According to ML-r2SCAN, HfRb2Br2Cl4 (P4_2/mnm) has a net magnetic moment of 0.000 μB/atom.